Estimated by a model fitted to DFT

| Formula | Theory | Remark | Work of separation [J/m²] |
|---|---|---|---|
| Fm-3m Au(111) on Pm-3m Pd3Sn(110) | surrogate r2SCAN+rVV10 | - | 2.5 |
| antifluorite Ir2P(111)/tetragonal Sn(110) | surrogate r2SCAN+rVV10 | - | 2.5 |
| tetragonal Th2N2Te(102)/cubic KZnF3(100) | surrogate r2SCAN+rVV10 | - | 1.5 |
| M'-GdTaO4(001)/cubic Cu3TaS4(110) | surrogate r2SCAN+rVV10 | - | 0.7 |
| cubic ZrMo2(100)/cubic TiN(100) | surrogate r2SCAN+rVV10 | - | 2.6 |
| I41/amd YPO4(100) on Pnma SrZnO2(001) | surrogate r2SCAN+rVV10 | - | 2 |
| hexagonal Pd2Ge(11-21)/orthorhombic Cu2SnTe3(010) | surrogate r2SCAN+rVV10 | - | 1 |
| hexagonal Sc5Si3(10-10)/monoclinic BiScO3(010) | surrogate r2SCAN+rVV10 | this method failed a lab check: work of separation | 3.8 |
| cubic InSb(110)/tetragonal Cu2S(101) | surrogate r2SCAN+rVV10 | - | 0.6 |
| trigonal Pd3P2S8(0001)/hexagonal CaIn2P2(0001) | surrogate r2SCAN+rVV10 | - | 0.6 |
| P63/mmc V2GaC(0001) on P-31c Ti3O(0001) | surrogate r2SCAN+rVV10 | - | 5.1 |
| face-centered cubic Ni(110)/cubic ZrN(100) | surrogate r2SCAN+rVV10 | - | 2.9 |
| Li(110) in contact with B-terminated AlB2(0001) (aluminium diboride structure) | surrogate r2SCAN+rVV10 | this method has passed no lab check, and failed one on pairs that react | 3.6 |
| trigonal TiSe2(0001)/stannite Cu2CdSnTe4(101) | surrogate r2SCAN+rVV10 | this method failed a lab check: work of separation | 0.3 |
| tetragonal Pd4S(100)/rhombohedral Ni3C(11-23) | surrogate r2SCAN+rVV10 | - | 3.7 |
| rhombohedral Th3N4(0001)/rhombohedral CaPtF6(01-12) | surrogate r2SCAN+rVV10 | - | 1.9 |
| L12 CuAu3(110)/α-Ta(110) | surrogate r2SCAN+rVV10 | - | 4.1 |
| hexagonal MnBi(10-10)/cubic HfB12(110) | surrogate r2SCAN+rVV10 | - | 2.2 |
| trigonal Zr5Te6(10-11)/stannite Cu2CdGeTe4(001) | surrogate r2SCAN+rVV10 | this method failed a lab check: work of separation | 0.6 |
| Ag(001) in contact with CeO2(111) (fluorite structure) | surrogate r2SCAN+rVV10 | this method failed a lab check: a work of adhesion's change between two substrates | 0.9 |
| pyrite-type PdAs2(100)/tetragonal Ca4As2O(101) | surrogate r2SCAN+rVV10 | this method failed a lab check: work of separation | 1.2 |
| tetragonal TiAl3(001)/orthorhombic NiSi(111) | surrogate r2SCAN+rVV10 | - | 3.7 |
| orthorhombic Ir3Si4(100)/PbFCl-type LaSF(001) | surrogate r2SCAN+rVV10 | this method failed a lab check: work of separation | 1 |
| Fm-3m TiN(100) on I4/mmm Ca4P2O(001) | surrogate r2SCAN+rVV10 | this method failed a lab check: work of separation | 0.8 |